# Predictions of a model fitted to DFT (not first-principles results)

Formula; Space group; System; Functional; Remark; Result
Ca3 Mg2 O30 Sr10 W5; C2/m, monoclinic; -; ML-r2SCAN, quasi-harmonic to first order; -; direction-averaged linear expansion coefficient αL(300 K) computed with the r2SCAN functional 10.6 ×10⁻⁶ K⁻¹
Ge1 Hf1 Rh1 Ru1; F-43m, cubic; interchange of one Rh atom and one Ru atom, charge: 0; ML-r²SCAN; -; close anti-site pair energy -0.28 eV
Mg1 O4 W1; P2/c, monoclinic; O vacancy migration, ion charge: -2, path: the easiest; ML-r2SCAN on a learned potential's paths; -; migration energy ΔEm 1.24 eV
Si (100) deposited on zinc-blende BN (110); -; -; ML-r2SCAN+rVV10; this method failed a lab check; work of interfacial separation 1.17 J m-2
Fe69Co14P17 glass (at.%); -; -; ML-r²SCAN; a learned potential made the glass; ΔE_form -0.09 eV atom⁻¹
Mo2 Ni1 O6; C2/m, monoclinic; -; ML-r2SCAN+U; -; E_f -1.78 eV atom⁻¹
CrN (100) deposited on rhombohedral LaAlO3 (10-14), fit 2; -; -; ML-r2SCAN+rVV10; this method failed a lab check; work of interfacial separation 1.46 J m-2
ScAl3N4 (010) [wurtzite (11-20)]/Bi2Se3 (0001) heterointerface; -; -; ML-r2SCAN+rVV10 with HSE06 band edges; -; hole barrier from ScAl3N4 into Bi2Se3 -0.44 eV
Au1 Ni1 Si2; P21/m, monoclinic; -; ML-r²SCAN; -; electrical resistivity at 300 K 18.3 uOhm cm
crystalline Al3V on amorphous HfO2 with 2 O/nm² between them; -; -; ML-r²SCAN; a learned potential made the glass; ideal work of separation with unrelaxed surfaces 2.30 J m-2
β-(Al0.375Ga0.625)2O3/β-AlIn0.5Ga0.5O3, coherently strained to (−201)-oriented β-Ga2O3; -; -; an ML model of a dielectric-dependent hybrid with spin–orbit coupling; this method failed a lab check; hole barrier from β-Al0.75Ga1.25O3 into β-AlIn0.5Ga0.5O3 -0.35 eV
AlInP2 (112) [zincblende (110)]/Ba3P2O8 (0001) heterointerface; -; -; ML-r2SCAN+rVV10 with HSE06 band edges; -; hole barrier from AlInP2 into Ba3P2O8 -0.14 eV
Mg4Ta4FeCoO16; C2/c; interstitial H; ML-r2SCAN with HSE06 band edges; further charges may be stable; ε(0/-) − Ev 2.40 eV
Au3 Ge2 K1 Sn1 Te6; P312, trigonal; -; ML-r2SCAN+rVV10; -; K0 28.1 GPa
I4/mcm Pt3Ge(101) on P-3m1 Sm2O2S(01-11); -; -; ML-r2SCAN+rVV10 with HSE06 band edges; "this method failed a lab check; 4f levels left out"; φBn 1.97 eV
Se4 Sn1 Zr1; P-3m1, trigonal; -; ML-r²SCAN; -; electronic dielectric permittivity εel (r2SCAN meta-GGA) 9.9